Approximate values from a learned model for known or invented materials (not simulated directly):

Bi3Al5O12 in Ia-3d, Sn on Bi's site, in the growth that favours it most by ML-r²SCAN with HSE06 band edges (remark: further charges may be stable) → energy of defect formation with the Fermi level at the gap centre 1.73 eV
CdSe in P3m1, point defect In_Cd, defect formation energy minimized over growth conditions by ML-r²SCAN with HSE06 band edges (remark: further charges may be stable) → energy of defect formation with the Fermi level at the gap centre -0.52 eV
SnO2 in P42/mnm, Ga on Sn's site by an ML model of the study of a defect (r²SCAN, against HSE06's band edges, with one trapped carrier's self-interaction removed) (remark: further charges may be stable) → defect formation energy (DFE) with E_F at the center of the band gap, under defect-favoring growth conditions 1.67 eV
Ba3SiO in Pnma, Pr on Ba's site, in the growth that favours it most by ML-r²SCAN+rVV10 with HSE06 band edges (remark: further charges may be stable) → energy of defect formation with the Fermi level at the gap centre 0.05 eV
Bi25GaO39 in P1, point defect Ag_Ga, defect formation energy minimized over growth conditions by ML-r²SCAN with HSE06 band edges (remark: further charges may be stable) → energy of defect formation with the Fermi level at the gap centre 1.16 eV
SrBi2Ta2O9 in Cmc2_1, point defect F_O, defect formation energy minimized over growth conditions by ML-r²SCAN with HSE06 band edges (remark: further charges may be stable) → energy of defect formation with the Fermi level at the gap centre -0.58 eV
HfZr3Sn4O12 in P1, N on O's site by an ML model of the study of a defect (r²SCAN+rVV10, against HSE06's band edges, with one trapped carrier's self-interaction removed) (remark: further charges may be stable) → defect formation energy (DFE) with E_F at the center of the band gap, under defect-favoring growth conditions 1.53 eV
Li4TeO5 in P-1, point defect V_Te, defect formation energy minimized over growth conditions by ML-r²SCAN with HSE06 band edges (remark: further charges may be stable) → energy of defect formation with the Fermi level at the gap centre 6.69 eV
Ba2GeSb4Se10 in P4_2/mbc, point defect V_Ge, defect formation energy minimized over growth conditions by ML-r²SCAN+rVV10 with HSE06 band edges (remark: further charges may be stable) → energy of defect formation with the Fermi level at the gap centre 1.03 eV
La2PHI2 in Ibam, Te on I's site by an ML model of the study of a defect (r²SCAN, against HSE06's band edges) (remark: further charges may be stable) → defect formation energy (DFE) with E_F at the center of the band gap, under defect-favoring growth conditions 0.90 eV
Ba3Al3As5 in R-3c, point defect C_As, defect formation energy minimized over growth conditions by ML-r²SCAN+rVV10 with HSE06 band edges (remark: further charges may be stable) → energy of defect formation with the Fermi level at the gap centre 1.63 eV
Al2MoO6 in P4_2/mnm, point defect H_i, defect formation energy minimized over growth conditions by ML-r²SCAN with HSE06 band edges (remark: further charges may be stable) → energy of defect formation with the Fermi level at the gap centre -0.64 eV
AgCuZnSnTe4 in I-4, point defect Na_Zn, defect formation energy minimized over growth conditions by ML-r²SCAN+rVV10 with HSE06 band edges (remark: further charges may be stable) → energy of defect formation with the Fermi level at the gap centre 0.70 eV
CsAgSe4 in P212121, F on Se's site, in the growth that favours it most by ML-r²SCAN+rVV10 with HSE06 band edges (remark: further charges may be stable) → energy of defect formation with the Fermi level at the gap centre 1.36 eV
Zn3O2S in P3, point defect Zn_S, defect formation energy minimized over growth conditions by ML-r²SCAN with HSE06 band edges (remark: further charges may be stable) → energy of defect formation with the Fermi level at the gap centre 1.06 eV
Ba2CaMoO6 in I4/m, point defect V_Ca, defect formation energy minimized over growth conditions by ML-r²SCAN with HSE06 band edges (remark: further charges may be stable) → energy of defect formation with the Fermi level at the gap centre 1.34 eV
Al7CrO12 in R-3, interstitial O, in the growth that favours it most by ML-r²SCAN with HSE06 band edges (remark: further charges may be stable) → energy of defect formation with the Fermi level at the gap centre 4.98 eV
Ba2Ge2Se5 in Pnma, Ba vacancy, in the growth that favours it most by ML-r²SCAN+rVV10 with HSE06 band edges (remark: further charges may be stable) → energy of defect formation with the Fermi level at the gap centre 1.06 eV
AlP in P6_3mc, point defect C_P by an ML model of the study of a defect (r²SCAN+rVV10, against HSE06's band edges, with one trapped carrier's self-interaction removed) (remark: further charges may be stable) → defect formation energy (DFE) with E_F at the center of the band gap, under defect-favoring growth conditions 1.02 eV
CaBr2 in Pnma, point defect Cu_i by an ML model of the study of a defect (r²SCAN+rVV10, against HSE06's band edges) (remark: further charges may be stable) → defect formation energy (DFE) with E_F at the center of the band gap, under defect-favoring growth conditions 1.74 eV
Fr2AgAmCl6 in Fm-3m, point defect Am_Fr, defect formation energy minimized over growth conditions by ML-r²SCAN+rVV10 with HSE06 band edges (remark: further charges may be stable) → energy of defect formation with the Fermi level at the gap centre 1.05 eV
Ca4SiN4 in P21/c, interstitial F by an ML model of the study of a defect (r²SCAN, against HSE06's band edges) (remark: further charges may be stable) → defect formation energy (DFE) with E_F at the center of the band gap, under defect-favoring growth conditions 1.51 eV
orthorhombic Sc2W3O12, point defect S_O, defect formation energy minimized over growth conditions by ML-r²SCAN with HSE06 band edges (remark: further charges may be stable) → energy of defect formation with the Fermi level at the gap centre 1.20 eV
ordered Mg0.75Zn0.25Te in I-42m, point defect Zn_Mg, defect formation energy minimized over growth conditions by ML-r²SCAN+rVV10 with HSE06 band edges (remark: further charges may be stable) → energy of defect formation with the Fermi level at the gap centre 0.02 eV